compound; space group; system; functional; remark; result
MgSe4Y2; No. 227; missing selenium atom (VSe); ML-HSE06 hybrid DFT; further charges may be stable; (+1/0) charge transition level above the VBM 2.1 eV
AsBa5Pt2; No. 140; -; ML-r2SCAN meta-GGA; -; bare plasma frequency ωpl 1.7 eV
BaPd; No. 194; (10-10) surface; ML-RPBE; -; adsorption energy of atomic nitrogen at the GGA-RPBE level 0.9 eV
Mn2TaTe6; No. 12; (1 0 0) surface; ML-r2SCAN+rVV10; -; surface energy 0.2 J m⁻²